Estimates for ideal, clean interfaces

Compound, Method, Remark, Result
tetragonal AlInAs2(100) [zincblende (110)] on monoclinic As2Te3(001), ML-r2SCAN+rVV10, -, work of separation (WoS) 0.47 J/m^2
SiC(111)A (F-43m) on rhombohedral Ba2BiSbO6(10-11), ML-r2SCAN+rVV10, -, work of separation (WoS) 2.66 J/m^2
hexagonal Zr5Al3C(0001) on bcc Li(111), ML-r2SCAN+rVV10, -, work of separation (WoS) 1.94 J/m^2
tetragonal SrGa4(101) on trigonal SnS2(0001), ML-r2SCAN+rVV10, this method failed a lab check: work of separation, work of separation (WoS) 0.98 J/m^2
hexagonal WB2(0001) on cubic K2O(111), ML-r2SCAN+rVV10, this method failed a lab check: work of separation, work of separation (WoS) 0.75 J/m^2
tetragonal MnPd(110) on trigonal Nd2O2Se(01-11), ML-r2SCAN+rVV10, this method failed a lab check: work of separation, work of separation (WoS) 1.21 J/m^2
tetragonal Ti5Si4(001) on cubic LaPd3(100), ML-r2SCAN+rVV10, -, work of separation (WoS) 4.19 J/m^2
tetragonal LaOBr(001) on rhombohedral CuRhO2(01-12), ML-r2SCAN+rVV10, -, work of separation (WoS) 0.6 J/m^2
orthorhombic YGe3(010) on orthorhombic ZrGe2(010), ML-r2SCAN+rVV10, -, work of separation (WoS) 3.68 J/m^2
Pm-3n V3Ge(110) on I4/mcm Mo5Si3(100), ML-r2SCAN+rVV10, -, work of separation (WoS) 5.43 J/m^2
interface between La(001) and YSi(111), ML-r2SCAN+rVV10, "this method has passed no lab check, and failed one on pairs that react", interfacial cleavage energy 1.75 J/m^2
α-Al(111) on cubic LaMg(110), ML-r2SCAN+rVV10, -, work of separation (WoS) 2.06 J/m^2
orthorhombic SiSe2(010) on rhombohedral LaCuO2(01-12), ML-r2SCAN+rVV10, -, work of separation (WoS) 0.35 J/m^2
α-W(100) on orthorhombic Sr2Si(100), ML-r2SCAN+rVV10, this method failed a lab check: work of separation, work of separation (WoS) 1.5 J/m^2
interface between Mo(110) and SrMoO4(001), ML-r2SCAN+rVV10, this method failed a lab check: a work of adhesion's change between two substrates, interfacial cleavage energy 1.52 J/m^2
P63/mmc Ta3AlC2(0001) on Fm-3m K2Se(110), ML-r2SCAN+rVV10, this method failed a lab check: work of separation, work of separation (WoS) 1.19 J/m^2